interface between Zn(0001) and Sr-terminated SrHfO3(101) (orthorhombic perovskite structure) | ML-r2SCAN+rVV10 (remark: this method failed a lab check) | contact angle: 60 degrees